Estimates, from a fitted model

Each compound, then its ML-estimated thermal conductivity [W/(m K)]
R-3m NiCuO2 is 13.7
Zn3Al2P4 is 3.99
InPdV is 6.8
ZrPbSe3 is 0.87
Ta4Ag12S13 is 0.57
Ga5Yb3O12 is 5.9
HO3P is 2.66
NbYb3O7 is 1.59